Machine-learning estimates, not calculations

A complex of Cl substituting for C and substitutional Ga on the C site at nearest-neighbour separation in 4H-SiC was studied in ML-estimated HSE06, where its binding energy of the complex formed via Cl_C(+3) + Ga_C(0) → Cl_C–Ga_C(+3) equals 0.4 eV.
Within ML-estimated HSE06, La at a site normally held by Hf paired with an interstitial Hf atom at nearest-neighbour distance in polar orthorhombic HfO2 [Pca21] is found to have a binding energy of the pair in charge state +3 of 1.18 eV.